Surrogate-model predictions for known or invented materials (not first-principles results)

Calculations on a crystalline Ti3Ga/amorphous HfO2 stack, interfacial oxygen 2 nm⁻² with ML-r2SCAN (remark: a learned potential made the glass) yield an ideal work of separation with unrelaxed surfaces of 4.03 J/m². Calculations on a largely disordered CuIr/amorphous Al2O3 stack with ML-r2SCAN (remark: a learned potential made the glass) yield an ideal work of separation with unrelaxed surfaces of 1.48 J/m². Calculations on a ReRu/amorphous HfO2 stack, interfacial oxygen 4.5 nm⁻² with ML-r2SCAN (remark: a learned potential made the glass) yield an ideal work of separation with unrelaxed surfaces of 2.39 J/m². With ML-r2SCAN, we obtain for a largely disordered Sr3Pd/amorphous ZrO2 stack, interfacial oxygen 2 nm⁻² (remark: a learned potential made the glass) an ideal work of separation with unrelaxed surfaces of 3.29 J/m².